compound & symmetry & system & theory & result \\
\hline
tetragonal Zr$_{2}$Ti$_{4}$Al$_{6}$O$_{21}$ & P4$_{1}$2$_{1}$2, #92 & - & ML-HSE06 hybrid DFT & ion-clamped dielectric constant 4.08 \\
AgCoF5 & Imma & (211) surface & ML-r2SCAN meta-GGA & surface energy σ 0.38 J m-2 \\